formula  space group  case  theory  result
Y2ZrO5  #62  at a temperature of 300 K  ML-DFT-r2SCAN  lattice thermal conductivity κ_pure of isotopically pure material 6.4 W/m·K
Cs2NaLiSe2  #72  temperature: 300  ML-r²SCAN+rVV10  average LTC at room temperature excluding isotope scattering, from r2SCAN Boltzmann transport calculations 1.23 W/m·K
CaSrVF6  P42nm  at 300 K  ML-r²SCAN+U  lattice thermal conductivity κ_pure of isotopically pure material 2.71 W/m·K
Cs5InS4  Pbca  temperature: 300  ML-r²SCAN+rVV10  average LTC at room temperature excluding isotope scattering, from r2SCAN Boltzmann transport calculations 0.309 W/m·K
Ba4ZrAs4  #2  temperature: 300  ML-DFT-r2SCAN  average LTC at room temperature excluding isotope scattering, from r2SCAN Boltzmann transport calculations 0.76 W/m·K
Ca2MgGa2As4  #12  at a temperature of 300 K  ML-r²SCAN+rVV10  lattice thermal conductivity κ_pure of isotopically pure material 1.68 W/m·K
ScOF  #14  -  ML-DFT-r2SCAN  average LTC at room temperature excluding isotope scattering, from r2SCAN Boltzmann transport calculations 7.6 W/m·K
La2Hf3TiFe2O14  #2  at a temperature of 300 K  ML-r²SCAN+U  lattice thermal conductivity κ_pure of isotopically pure material 2.92 W/m·K